{"formula": "Ba1 O2 Sr1 Te2 Zn2", "sg": "P3m1, #156", "xc": "ML-r2SCAN", "remark": "without LO-TO splitting", "top zone-centre optical mode [cm⁻¹]": 577}
{"formula": "Al1 In1 Sc1", "sg": "P-62m, #189", "xc": "ML-r2SCAN", "remark": "without LO-TO splitting", "top zone-centre optical mode [cm⁻¹]": 314}
{"formula": "Ir1 Mn1 O3", "sg": "R-3, #148", "xc": "ML-r2SCAN+U", "remark": "without LO-TO splitting", "top zone-centre optical mode [cm⁻¹]": 626}
{"formula": "Ba1 O5 Sm2 Zn1", "sg": "Pnma, #62", "xc": "ML-r2SCAN", "remark": "without LO-TO splitting", "top zone-centre optical mode [cm⁻¹]": 604}
{"formula": "Cu1 La1 Se2", "sg": "P21/c, #14", "xc": "ML-r2SCAN", "remark": "without LO-TO splitting", "top zone-centre optical mode [cm⁻¹]": 198}
{"formula": "Bi1 Cu1 Se2", "sg": "Pnma, #62", "xc": "ML-r2SCAN+rVV10", "remark": "without LO-TO splitting", "top zone-centre optical mode [cm⁻¹]": 211}
{"formula": "GdSnO3", "sg": "P-31m", "xc": "ML-r2SCAN", "remark": "without LO-TO splitting", "top zone-centre optical mode [cm⁻¹]": 659}
{"formula": "palmierite-type K2Sr(SO4)2", "xc": "ML-r2SCAN", "remark": "without LO-TO splitting", "top zone-centre optical mode [cm⁻¹]": 1159}
{"formula": "Ba3 O6 S6 Sc4 Sr3", "sg": "I4/mmm, #139", "xc": "ML-r2SCAN", "remark": "without LO-TO splitting", "top zone-centre optical mode [cm⁻¹]": 660}
{"formula": "Ge1 K1 La1 Se4", "sg": "P21, #4", "xc": "ML-r2SCAN+rVV10", "remark": "without LO-TO splitting", "top zone-centre optical mode [cm⁻¹]": 304}
{"formula": "Fe2 Mn3 O24 V3 W3", "sg": "Pbcn, #60", "xc": "ML-r2SCAN+U", "remark": "without LO-TO splitting", "top zone-centre optical mode [cm⁻¹]": 1022}
{"formula": "Co5 Fe2 Ge1", "sg": "Pbam, #55", "xc": "ML-r2SCAN", "remark": "without LO-TO splitting", "top zone-centre optical mode [cm⁻¹]": 311}
{"formula": "Hf1 Np1 O5 Rb1", "sg": "Pmn21, #31", "xc": "ML-r2SCAN", "remark": "without LO-TO splitting", "top zone-centre optical mode [cm⁻¹]": 806}
{"formula": "Nb2 O53 Ti24", "sg": "C2, #5", "xc": "ML-r2SCAN+U", "remark": "without LO-TO splitting", "top zone-centre optical mode [cm⁻¹]": 900}
{"formula": "RbBi2NbSe6", "sg": "R-3", "xc": "ML-PBE0", "remark": "without LO-TO splitting", "top zone-centre optical mode [cm⁻¹]": 238}
{"formula": "Cs2Rb3KV2O8", "sg": "P21/m", "xc": "ML-PBE0", "remark": "without LO-TO splitting", "top zone-centre optical mode [cm⁻¹]": 898}